Estimated by a model fitted to DFT

Cmcm SrSn(001) on P63/mmc BN(0001); estimated r2SCAN+rVV10 (remark: this method failed a lab check: work of separation); work of separation 0.28 J/m^2
gallium arsenide (110) with a magnesium stannide (110) overlayer; estimated r2SCAN+rVV10; work of separation 0.76 J/m^2
hafnium oxide (001) (Pbca) with a nickel monosilicide (001) overlayer; estimated r2SCAN+rVV10 (remark: this method failed a lab check: work of separation); work of separation 1.87 J/m^2
titanium(III) oxide (0001) with a titanium aluminide (001) overlayer; estimated r2SCAN+rVV10; work of separation 2.76 J/m^2
YNi2 (111) with a cobalt disilicide (111) overlayer; estimated r2SCAN+rVV10; work of separation 3.69 J/m^2
titanium aluminide (001) with a molybdenum disilicide (001) overlayer; estimated r2SCAN+rVV10; work of separation 4.85 J/m^2
titanium dioxide (101) (P4_2/mnm) with a magnesium bismuthate (101) overlayer; estimated r2SCAN+rVV10; work of separation 1.51 J/m^2
RuAl(110) on Ti-ended Ti3SiC2(0001) (312 MAX structure); estimated r2SCAN+rVV10 (remark: this method has passed no lab check, and failed one on pairs that react); work of separation 4.92 J/m^2
RuGa2 (001) with a NdCd (111) overlayer; estimated r2SCAN+rVV10 (remark: this method failed a lab check: work of separation); work of separation 2.59 J/m^2
platinum (111) with a Nb4AlC3 (0001) overlayer; estimated r2SCAN+rVV10; work of separation 5.75 J/m^2
V-terminated trivanadium silicide (111) with a niobium (110) overlayer; estimated r2SCAN+rVV10 (remark: this method has passed no lab check, and failed one on pairs that react); work of separation 4.35 J/m^2
Pnnm CrB4(100) on P4/nmm ThOS(001); estimated r2SCAN+rVV10 (remark: this method failed a lab check: work of separation); work of separation 2.39 J/m^2
silver indium selenide (110) with a Ti3InN (110) overlayer; estimated r2SCAN+rVV10 (remark: this method failed a lab check: work of separation); work of separation 2.84 J/m^2
palladium diselenide (001) with a Li2PdO2 (001) overlayer; estimated r2SCAN+rVV10; work of separation 0.43 J/m^2
Ir2Si (001) with a NbIr (110) overlayer; estimated r2SCAN+rVV10; work of separation 5.09 J/m^2
Fm-3m LaN(100) on Pm-3m BaZrO3(110); estimated r2SCAN+rVV10; work of separation 0.72 J/m^2
sodium selenide (110) with a lanthanum tantalate (001) overlayer; estimated r2SCAN+rVV10; work of separation 0.63 J/m^2
osmium dioxide (101) with a cerium (111) overlayer; estimated r2SCAN+rVV10 (remark: this method has passed no lab check, and failed one on pairs that react); work of separation 4.9 J/m^2
zirconium monotelluride (11-20) with a silicon ditelluride (0001) overlayer; estimated r2SCAN+rVV10; work of separation 1.8 J/m^2
Sr3P2O8 (01-15) with a tantalum nitride (10-10) (P-62m) overlayer; estimated r2SCAN+rVV10 (remark: this method failed a lab check: work of separation); work of separation 1.59 J/m^2
ScAlN2 (010) [wurtzite (10-10)] with a LiTl (110) overlayer; estimated r2SCAN+rVV10 (remark: this method failed a lab check: work of separation); work of separation 1.9 J/m^2
Ti2AlN (0001) with a ZrNi3 (10-10) overlayer; estimated r2SCAN+rVV10; work of separation 5.16 J/m^2
aluminum (111) with a NbAu2 (10-11) overlayer; estimated r2SCAN+rVV10; work of separation 2.93 J/m^2
gallium phosphide (110) with an AlInP2 (112) [zincblende (110)] overlayer; estimated r2SCAN+rVV10; work of separation 2.07 J/m^2
Pm-3m LaZn(110) on P-421c Pd4Se(100); estimated r2SCAN+rVV10; work of separation 3.88 J/m^2
Y3TaO7 (100) with a Hf2Te (100) overlayer; estimated r2SCAN+rVV10 (remark: this method failed a lab check: work of separation); work of separation 1.84 J/m^2
lithium zinc nitride (110) with a titanium trialuminide (112) overlayer; estimated r2SCAN+rVV10 (remark: this method failed a lab check: work of separation); work of separation 2.3 J/m^2
niobium digermanide (10-10) with a platinum (100) overlayer; estimated r2SCAN+rVV10; work of separation 4.46 J/m^2
niobium (100) with a MgAg (111) overlayer; estimated r2SCAN+rVV10; work of separation 2.91 J/m^2
boron suboxide (01-12) with a PrPt2 (110) overlayer; estimated r2SCAN+rVV10 (remark: this method failed a lab check: work of separation); work of separation 3.06 J/m^2
R-3m HgIn(01-12) on R-3m KPrO2(10-14); estimated r2SCAN+rVV10 (remark: this method failed a lab check: work of separation); work of separation 0.65 J/m^2
Pm-3n Cr3Si(100) on Fm-3m RbCl(110); estimated r2SCAN+rVV10 (remark: this method failed a lab check: work of separation); work of separation 0.82 J/m^2